Au (100) [Fm-3m]/SrNb2O6 (010) [P21/c] stack by ML-r²SCAN+rVV10 (remark: this method failed a lab check) → work of separation 0.72 J/m^2
Al2O8SiV2Y (Amm2) by ML-hybrid DFT (HSE06) → electronic dielectric constant 4.15